Properties predicted by machine learning for real and hypothetical materials:

compound & symmetry & theory & √⟨v_F²⟩ [×10⁵ m/s] \\
\hline
Ga6PdIrBa2 & Fm-3m, no. 225 & ML-r²SCAN & 3.91 \\